Machine-learning estimates, not calculations

Ca (111) on a CaO (001) (rock salt type) substrate by ML-predicted r2SCAN+rVV10 (remark: this method failed a lab check: a work of adhesion's change between two substrates) -> work of separation 0.58 J/m²
CuAu3 (111)/BaAg5 (0001) interface by ML-predicted r2SCAN+rVV10 -> work of separation 2.35 J/m²
CoPt (001)/Ga2AsP (100) [zincblende (110)] interface by ML-predicted r2SCAN+rVV10 (remark: this method failed a lab check: work of separation) -> work of separation 3.17 J/m²
PdGe (011)/RbDyO2 (0001) interface by ML-predicted r2SCAN+rVV10 (remark: this method failed a lab check: work of separation) -> work of separation 0.52 J/m²
TaAs2 (20-1)/Lu (0001) interface by ML-predicted r2SCAN+rVV10 -> work of separation 3.47 J/m²
F-43m SiC(100) on F-43m HfPdSn(110) by ML-predicted r2SCAN+rVV10 -> work of separation 4.3 J/m²
Pm-3m CuAu3(100) on R-3m PtTe(0001) by ML-predicted r2SCAN+rVV10 -> work of separation 1.41 J/m²
K3AuO (110)/tetragonal ZrO2 (001) interface by ML-predicted r2SCAN+rVV10 -> work of separation 0.46 J/m²
TaS3 (10-2)/Co2FeAl (111) interface by ML-predicted r2SCAN+rVV10 -> work of separation 2.25 J/m²
Pm-3m FeRh(100) on Fd-3m LiZn(111) by ML-predicted r2SCAN+rVV10 -> work of separation 2.49 J/m²
Si3Ge (110) [diamond structure (100)]/MoO3 (100) interface by ML-predicted r2SCAN+rVV10 -> work of separation 2.03 J/m²
PrPt2 (110)/PdSb2 (110) interface by ML-predicted r2SCAN+rVV10 -> work of separation 2.45 J/m²
Fm-3m CoSi2(110) on I4/mmm In(001) by ML-predicted r2SCAN+rVV10 -> work of separation 1.8 J/m²
MgAg (110)/TiSi (001) interface by ML-predicted r2SCAN+rVV10 -> work of separation 1.9 J/m²
TmAu (110)/Al (110) interface by ML-predicted r2SCAN+rVV10 -> work of separation 2.28 J/m²
Au (100)/YB6 (110) interface by ML-predicted r2SCAN+rVV10 -> work of separation 2.3 J/m²